{"compound": "bilayer Mg3In2S6", "method": "ML-r²SCAN+rVV10", "remark": "this method failed a lab check", "work of separation [J/m²]": 0.342}
{"compound": "bilayer BiSe4Br", "method": "ML-r²SCAN+rVV10", "remark": "this method failed a lab check", "work of separation [J/m²]": 0.270}